Si0.9375Ge0.0625/Si0.875Sn0.125 on Si0.25Ge0.75(001) by ML-HSE06 + spin-orbit coupling → estimated first layer's gap 0.63 eV
interface of In$_{0.5625}$Al$_{0.4375}$As$_{0.875}$Sb$_{0.125}$ with InAs$_{0.6875}$P$_{0.3125}$ grown on InP$_{0.6875}$Sb$_{0.3125}$(001) by ML-HSE06 + spin-orbit coupling → estimated first layer's gap 0.83 eV
Zn0.0625Cd0.75Mg0.1875S/InAs0.75Sb0.25 on AlAs(001) by ML-HSE06 + spin-orbit coupling → estimated first layer's gap 2.44 eV
interface of In$_{0.5}$Ga$_{0.5}$As with In$_{0.1875}$Al$_{0.6875}$Ga$_{0.125}$As grown on ZnSe(001) by ML-HSE06 + spin-orbit coupling → estimated first layer's gap 0.76 eV
interface of CdS$_{0.625}$Te$_{0.375}$ with Zn$_{0.375}$Cd$_{0.25}$Mg$_{0.375}$Se grown on GaSb(001) by ML-HSE06 + spin-orbit coupling → estimated first layer's gap 1.26 eV
MgS0.8125Te0.1875/In0.4375Al0.4375Ga0.125As on In0.125Ga0.875As(001) by ML-HSE06 + spin-orbit coupling → estimated first layer's gap 3.15 eV
interface of In$_{0.1875}$Al$_{0.625}$Ga$_{0.1875}$As with In$_{0.25}$Ga$_{0.75}$As$_{0.6875}$Sb$_{0.3125}$ grown on InP(001) by ML-HSE06 + spin-orbit coupling → estimated first layer's gap 1.61 eV
In0.125Ga0.875As0.9375P0.0625/Al0.875Ga0.125As on GaAs(001) by ML-HSE06 + spin-orbit coupling → estimated first layer's gap 1.16 eV